Surrogate-model predictions

ML-r2SCAN+rVV10 run on BaPd(010) (Cmcm)/CrN(100) (Fm-3m) stack (remark: this method failed a lab check: work of separation) finished: work of separation per unit area = 1.2 J m⁻²
ML-r2SCAN+rVV10 run on RuB2(110) (Pmmn)/SrHBr(001) (P4/nmm) stack (remark: this method failed a lab check: work of separation) finished: work of separation per unit area = 0.36 J m⁻²
ML-r2SCAN+rVV10 run on BaPdS2(110) (Cmcm)/ZnO(0001)A (P63mc) stack finished: work of separation per unit area = 1.23 J m⁻²
ML-r2SCAN+rVV10 run on LaBi(100) (Fm-3m)/InPO4(011) (Cmcm) stack (remark: this method failed a lab check: work of separation) finished: work of separation per unit area = 1.21 J m⁻²
ML-r2SCAN+rVV10 run on Bi(0001) on HfC(110) (rock salt structure) (remark: this method has passed no lab check, and failed one on pairs that react) finished: interface separation energy = 1.79 J m⁻²
ML-r2SCAN+rVV10 run on NbB(001) (Cmcm)/TbTe(100) (Fm-3m) stack finished: work of separation per unit area = 2.03 J m⁻²
ML-r2SCAN+rVV10 run on MnAs(10-10) (P63/mmc)/SiGe(110) (F-43m) stack (remark: this method failed a lab check: work of separation) finished: work of separation per unit area = 2.04 J m⁻²
ML-r2SCAN+rVV10 run on CuAu(101) (P4/mmm)/V2O5(001) (P21/m) stack (remark: this method failed a lab check: work of separation) finished: work of separation per unit area = 0.72 J m⁻²
ML-r2SCAN+rVV10 run on Mo2N(101) (I41/amd)/NaCl(100) (Fm-3m) stack (remark: this method failed a lab check: work of separation) finished: work of separation per unit area = 0.79 J m⁻²
ML-r2SCAN+rVV10 run on GaP(110) (F-43m)/MgSe2(110) (Pa-3) stack finished: work of separation per unit area = 0.92 J m⁻²
ML-r2SCAN+rVV10 run on Zr3Si(100) (P42/n)/MoN(10-10) (P63mc) stack finished: work of separation per unit area = 3.91 J m⁻²
ML-r2SCAN+rVV10 run on Tl(0001) on Al2O3(11−20) (corundum structure) (remark: this method failed a lab check: a work of adhesion's change between two substrates) finished: interface separation energy = 0.53 J m⁻²
ML-r2SCAN+rVV10 run on Pm-3m RuAl(110) on R-3m PtCoO2(01-12) finished: work of separation per unit area = 2.98 J m⁻²
ML-r2SCAN+rVV10 run on P42/mnm V8N(100) on Fm-3m ThSe(100) finished: work of separation per unit area = 2.55 J m⁻²
ML-r2SCAN+rVV10 run on K(110) on VSi2(0001) (C40 structure) (remark: this method has passed no lab check, and failed one on pairs that react) finished: interface separation energy = 0.81 J m⁻²
ML-r2SCAN+rVV10 run on HfRu(110) (Pm-3m)/Hf2Si(211) (I4/mcm) stack finished: work of separation per unit area = 4.13 J m⁻²
ML-r2SCAN+rVV10 run on MgAl2C2(0001) (P-3m1)/ZrCl2(0001) (R3m) stack finished: work of separation per unit area = 0.33 J m⁻²
ML-r2SCAN+rVV10 run on Ti(10-11) (P63/mmc)/V8N(110) (P42/mnm) stack finished: work of separation per unit area = 4.57 J m⁻²
ML-r2SCAN+rVV10 run on Pm-3m TmIn3(110) on P4/mcc NbTe4(100) finished: work of separation per unit area = 1.28 J m⁻²
ML-r2SCAN+rVV10 run on Ce(001) on KBr(001) (rock salt structure) (remark: this method failed a lab check: a work of adhesion's change between two substrates) finished: interface separation energy = 0.36 J m⁻²
ML-r2SCAN+rVV10 run on NdS2(100) (P21/c)/Cu3NbSe4(100) (P-43m) stack finished: work of separation per unit area = 0.97 J m⁻²
ML-r2SCAN+rVV10 run on W2B(001) (I4/mcm)/Cu2ZnSnS4(100) (I-4) stack (remark: this method failed a lab check: work of separation) finished: work of separation per unit area = 3.38 J m⁻²
ML-r2SCAN+rVV10 run on C2/m CoGe(110) on Fm-3m Pt(111) finished: work of separation per unit area = 3.86 J m⁻²
ML-r2SCAN+rVV10 run on CrO2(100) (P42/mnm)/SrMg2N2(10-11) (P-3m1) stack (remark: this method failed a lab check: work of separation) finished: work of separation per unit area = 1.72 J m⁻²